Surrogate-model predictions

monoclinic HfO₂, Fe(Hf)-S(O) associate by ML-HSE06 => binding energy (positive if they attract) (Fe_Hf(0) + S_O(+4) → Fe_Hf–S_O(+4)) 2.34 eV